Y3Ga2 (P4/mbm), neutral Y vacancy, under yttrium-rich conditions / ML-DFT (r2SCAN) / formation energy: 2.68 eV
AgAu5Ge (P4/mmm) / ML-DFT (r2SCAN) / shear modulus: 20.2 GPa